Estimates from a network trained on simulations for known or invented materials:

Calculations on amorphous Ge46Si3As6Se40Te5 with ML-r²SCAN+D3 (remark: a learned potential made the glass) yield an estimated E_g excluding tail states of 1.36 eV.